{"formula": "Sc3YO6", "sg": "No. 148", "case": "Sc diffusing interstitially, ion charge: 3, path: the easiest", "xc": "ML-HSE06 on a learned potential's paths", "migration energy [eV]": 1.77}
{"formula": "KCoC4O4", "sg": "C2/c", "xc": "ML-HSE06 hybrid DFT", "electronic contribution to the dielectric constant": 2.50}
{"formula": "SnMoO4", "sg": "R3c", "xc": "ML-r2SCAN+U", "B0 [GPa]": 83}
{"formula": "B14H12N2S4", "sg": "No. 14", "xc": "ML-r2SCAN+rVV10", "hole mass [m0]": 5.7}
{"formula": "Cu host with F solute at T = 450 K", "xc": "ML-r2SCAN meta-GGA", "free energy change per solute atom on segregation from the bulk to grain boundaries [eV]": -0.99}
{"formula": "PdPtZn2", "sg": "P4/mmm", "xc": "ML-r2SCAN meta-GGA", "G [GPa]": 67}
{"formula": "amorphous Ge12S88", "xc": "an ML model of a learned potential", "mass per unit volume [g/cc]": 2.15}
{"formula": "BaPtHg3", "sg": "No. 221", "case": "(210) face", "xc": "ML-r2SCAN meta-GGA", "electron work function [eV]": 3.26}
{"formula": "MnRu2", "sg": "No. 12", "xc": "ML-r2SCAN meta-GGA", "B0 [GPa]": 219}
{"formula": "interface between pentatungsten trisilicide and c-BN(110)", "xc": "ML-r2SCAN with HSE06 band edges", "remark": "this method failed a lab check", "Ec − EF at the interface [eV]": 3.00}
{"formula": "Rb2Se2O", "sg": "No. 36", "case": "(101) face", "xc": "ML-r2SCAN+rVV10", "surface energy γ [J/m²]": 0.30}
{"formula": "In4TeSe8", "sg": "No. 160", "xc": "ML-r2SCAN meta-GGA", "electronic contribution to the dielectric constant": 9.7}
{"formula": "gallium(010) coating on disilicon dinitride oxide (110)", "xc": "ML-r2SCAN+rVV10 with HSE06 band edges", "Ec − EF at the interface [eV]": 4.02}
{"formula": "Be2Al8PdAu3", "sg": "No. 129", "xc": "ML-r2SCAN meta-GGA", "estimated electronic band gap [eV]": 0.00}
{"formula": "Al8In4Sb9As3", "sg": "No. 215", "case": "neutral Sb vacancy (V_Sb), Sb-rich", "xc": "ML-r2SCAN+rVV10", "formation energy [eV]": 3.23}
{"formula": "La6H16Ta2O6", "sg": "No. 46", "xc": "ML-r2SCAN+rVV10", "estimated electronic band gap [eV]": 2.26}